ML estimates (not simulated directly):

We ran ML-r²SCAN with HSE06 band edges on CaAg on ZnO(0001) (remark: this method failed a lab check) and found that its n-type barrier height is -0.28 eV.
When Ca2Zn2S in C2/c, No. 15 is calculated with ML-DFT (r2SCAN), the plasma energy is 2.97 eV.
We ran ML-optB86b-vdW on Mg2V2O7 in C2/c and found that its estimated energy band gap is 3.03 eV.
We ran ML-r²SCAN+D4 on Y6Ge3S14 in P3, No. 143 and found that its isotope-pure κ_ph at T = 300 K, averaged over directions (BTE, r2SCAN) is 1.08 W m-1 K-1.
We ran ML-r²SCAN+rVV10 on amorphous Ta0.47Y0.25Hf0.17Ti0.11O2.11 (remark: a learned potential made the glass) and found that its Young's modulus of elasticity is 110 GPa.
When RaBiO3 in R3, No. 146 is calculated with ML-DFT (r2SCAN), the rigidity modulus is 26.8 GPa.
We ran ML-r²SCAN and HSE06 on Y17Bi6SbO36 in P1, No. 1 and found that its low-frequency dielectric constant is 16.8.
When CrFe3Ni12 in P4/mmm, No. 123 is calculated with ML-DFT (r2SCAN), the plasma energy is 4.10 eV.
When two-layer AlGeTe3 is calculated with ML-r²SCAN+rVV10 (remark: this method failed a lab check), the W_sep is 0.249 J/m2.
When amorphous Zn57W22Ge17Si4 oxide is calculated with ML-r²SCAN+rVV10 (remark: a learned potential made the glass), the mass density ρ_m is 5.56 g/cc.
We ran ML-r²SCAN+U on BaHgNiF6 in P-31c, No. 163 and found that its average electron effective mass is 0.72 m₀.
When MnGe10Se11S in Pbca is calculated with ML-GW (G0W0@r²SCAN), the estimated energy band gap is 1.48 eV.
We ran ML-DFT (r2SCAN) on Zr/Sc site exchange in CuScZrS4 in Imma, No. 74 (charge: 0) and found that its formation energy of a pair of neighbouring anti-site defects is 0.10 eV.
When FeRh(100)/CdZnTe2(100) [zincblende (110)] is calculated with ML-r²SCAN+rVV10 with HSE06 band edges (remark: this method failed a lab check), the n-type barrier height is 0.56 eV.
We ran ML-hybrid DFT (HSE06) on amorphous SiAlScOxNy (Si:Al:Sc = 69:25:6, O:N = 94:6) (remark: a learned potential made the glass) and found that its estimated bandgap energy with band tails included is 5.08 eV.
We ran ML-DFT (r2SCAN) on Rh2Si deposited on AlGaAs2(001) and found that its interface energy is 1.01 J/m2.
We ran ML-r²SCAN with HSE06's shift on amorphous Ge0.43Si0.15Se0.24S0.18 (remark: a learned potential made the glass; this method failed a lab check) and found that its estimated Tauc band gap is 0.91 eV.
When the (31-1) surface of Pb2SeO5 in C2/m is calculated with ML-r²SCAN+rVV10, the surface energy γ is 0.46 J/m2.
We ran ML-DFT (r2SCAN) on DyCr4Zn8 in I4/mmm, No. 139 (remark: 4f levels left out) and found that its estimated energy band gap is 0.00 eV.
When the LuS(100)/TiGa3(112) interface is calculated with ML-r²SCAN+rVV10 (remark: this method failed a lab check), the ideal work of separation is 1.64 J/m2.
We ran ML-DFT (r2SCAN) on the Nd3Pd5Sn5(11-1) surface in C2/m, No. 12 and found that its surface energy γ is 1.01 J/m2.
When the (110) surface of HfSnO3 in I4/m is calculated with ML-DFT (r2SCAN), the surface energy γ is 0.26 J/m2.
When the NaSb0.75Ta0.25O3–Pb0.5Ca0.5SnO3 heterointerface (substrate: NdGaO3(001)) is calculated with an ML model of a dielectric-dependent hybrid + spin-orbit coupling (remark: this method failed a lab check), the barrier height for electrons going from the first layer to the second layer is 0.64 eV.
When RaPt2F6 in Fm-3m, No. 225 is calculated with ML-hybrid DFT (HSE06), the estimated energy band gap is 3.02 eV.